Estimates for ideal, clean interfaces

Compound, Method, Remark, Ideal work of separation [J/m^2]
Fm-3m Rh2P(111) on P63/mmc Pt2B(0001), estimated r2SCAN+rVV10, -, 3.1
Sr(111) on ScN(001) (rock salt structure), estimated r2SCAN+rVV10, this method failed its lab check, 0.7
orthorhombic TiGe2 (111)/cubic ZrRu (110) interface, estimated r2SCAN+rVV10, -, 3.1
orthorhombic HfSi2 (010)/cubic YIr2 (100) interface, estimated r2SCAN+rVV10, -, 4.8
orthorhombic Pt2Ge3 (100)/tetragonal SrNb4O6 (001) interface, estimated r2SCAN+rVV10, -, 1.5
hexagonal HfB2 (0001)/cubic LuRh2 (100) interface, estimated r2SCAN+rVV10, -, 5
Ni(111) on SrO-ended SrTiO3(001) (cubic perovskite structure), estimated r2SCAN+rVV10, this method failed a lab check: a work of adhesion's change between two substrates, 1.1
Cr(110) on Ta3N5(011) (pseudobrookite structure), estimated r2SCAN+rVV10, this method failed its lab check, 2.5
Im-3m Cs(110) on Cmcm SnSe(010), estimated r2SCAN+rVV10, this method failed a lab check: work of separation, 0.6
orthorhombic BaPd (010)/cubic CsBr (110) interface, estimated r2SCAN+rVV10, this method failed a lab check: work of separation, 0.3
zircon-type HfSiO4 (101)/orthorhombic YF3 (010) interface, estimated r2SCAN+rVV10, -, 0.9
TiAl(101) on Ti-ended Ti2GaC(0001) (211 MAX structure), estimated r2SCAN+rVV10, "this method has passed no lab check, and failed one on pairs that react", 4
monoclinic Nb2Se3 (10-1)/rhombohedral B (11-20) interface, estimated r2SCAN+rVV10, this method failed a lab check: work of separation, 1.6
orthorhombic SrHfO3 (010)/cubic PbTiO3 (110) interface, estimated r2SCAN+rVV10, -, 1.6
hexagonal Y5Ge3 (0001)/orthorhombic TiGe2 (001) interface, estimated r2SCAN+rVV10, -, 2.5
film of Rh (111) on ZnTiO3 (0001) (ilmenite structure), estimated r2SCAN+rVV10, this method failed a lab check: a work of adhesion's change between two substrates, 1.4
bcc Li (111)/tetragonal Zr2Si (101) interface, estimated r2SCAN+rVV10, -, 1.8
monoclinic BiS2 (110)/rock-salt MgO (100) interface, estimated r2SCAN+rVV10, -, 0.4
Im-3m Fe(100) on P4/mbm Ta3B2(100), estimated r2SCAN+rVV10, -, 4.8
monoclinic TaTe2 (20-1)/hexagonal Ta2GaC (0001) interface, estimated r2SCAN+rVV10, -, 1.8
hexagonal Mg (10-11)/L10 NbIr (101) interface, estimated r2SCAN+rVV10, -, 2.7
orthorhombic GeS (100)/hexagonal BeO (10-10) interface, estimated r2SCAN+rVV10, -, 0.5
cubic ZrN (100)/hexagonal WS2 (0001) interface, estimated r2SCAN+rVV10, this method failed a lab check: work of separation, 1
cubic SrO (100)/monoclinic BaBiO3 (10-1) interface, estimated r2SCAN+rVV10, -, 0.7